Learned estimates of DFT results for materials that may not exist (not simulated directly):

Task: estimate the ML-HSE result for Mg2ZrS4 [P4122].
Answer: estimated E_gap 2.53 eV

Q: What does ML-GW (G0W0 from HSE06) give for ordered Si0.4Sn0.6Sb3 [P4/mmm, #123]?
A: The estimated E_gap is 0.37 eV.

Q: What does ML-HSE give for VCoBiP2O10 [P21/m, #11]?
A: The estimated E_gap is 3.13 eV.

Task: estimate the ML-GW (G0W0 from r²SCAN) result for BaSrV2O7 [Immm].
Answer: estimated E_gap 4.83 eV

Task: estimate the ML-HSE result for Sr3YFeN4 [Pmm2, #25].
Answer: estimated E_gap 1.26 eV

Q: What does ML-HSE give for Rb3Ge2Br7 [P21/c, #14]?
A: The estimated E_gap is 3.40 eV.

Q: What does ML-HSE give for Ca2HgN2 [I4/mmm]?
A: The estimated E_gap is 1.13 eV.

Q: What does ML-HSE give for RbFr2PtO4 [I-4m2, #119]?
A: The estimated E_gap is 2.12 eV.

Task: estimate the ML-HSE result for Ag3Ni2SbO6 [C2/m, #12].
Answer: estimated E_gap 1.91 eV

Q: What does ML-HSE give for Be2Zn2SnSe3S3 [C2221]?
A: The estimated E_gap is 2.45 eV.

Task: estimate the ML-HSE result for Mn2GeTe2Se [Cmc21].
Answer: estimated E_gap 1.24 eV

Q: What does ML-HSE give for In2IrO6 [P42/mnm, #136]?
A: The estimated E_gap is 1.12 eV.

Q: What does ML-HSE give for In2Rb2TeO3Cl4 [P1]?
A: The estimated E_gap is 3.70 eV.

Q: What does ML-HSE give for BaLiRhF6 [P1, #1]?
A: The estimated E_gap is 4.31 eV.

Q: What does ML-HSE give for La3CuGeS7 [P63, #173]?
A: The estimated E_gap is 2.71 eV.

Q: What does ML-HSE give for RuTa2(P2O7)3 [P21/c, #14]?
A: The estimated E_gap is 1.91 eV.

Q: What does ML-HSE give for CaCuCl4 [Pmm2, #25]?
A: The estimated E_gap is 2.79 eV.

Task: estimate the ML-HSE result for ordered CsCd0.5Zn0.5Cl3 [Fm-3m, #225].
Answer: estimated E_gap 3.18 eV

Task: estimate the ML-HSE result for Ba3Ra3Y2Co4O15 [P21/c, #14].
Answer: estimated E_gap 3.15 eV

Task: estimate the ML-HSE result for Cs3Cu2RhCl8 [C2/m, #12].
Answer: estimated E_gap 2.28 eV

Q: What does ML-HSE give for NiSe2S2 [P2]?
A: The estimated E_gap is 0.94 eV.

Task: estimate the ML-HSE result for RbFrCdH4 [Cmcm, #63].
Answer: estimated E_gap 3.88 eV

Q: What does ML-HSE give for RbLiHgS2 [I-4m2, #119]?
A: The estimated E_gap is 2.02 eV.

Q: What does ML-HSE give for SrAgB9O15 [R3c, #161]?
A: The estimated E_gap is 5.75 eV.

Task: estimate the ML-HSE result for La5Hf6Ge3Mo2N21 [P63mc, #186].
Answer: estimated E_gap 2.15 eV

Task: estimate the ML-HSE result for CsHgRhCl6 [P312].
Answer: estimated E_gap 3.47 eV

Task: estimate the ML-HSE result for KRuH3 [P63/mmc, #194].
Answer: estimated E_gap 2.13 eV

Q: What does ML-HSE give for CaMnBeAs2 [P21/c, #14]?
A: The estimated E_gap is 1.38 eV.

Q: What does ML-DD-r²SCANH with spin-orbit coupling give for Li2NaSb3O9 [P213, #198]?
A: The estimated E_gap is 5.36 eV.

Task: estimate the ML-DD-RSH-CAM with spin-orbit coupling result for CuS [I4/mcm].
Answer: estimated E_gap 0.80 eV

Task: estimate the ML-HSE result for Zr3Zn3Si3S4O9 [Pbam, #55].
Answer: estimated E_gap 1.69 eV

Q: What does ML-HSE give for Sr2Fe3Co3P6HO25 [P-1, #2]?
A: The estimated E_gap is 3.35 eV.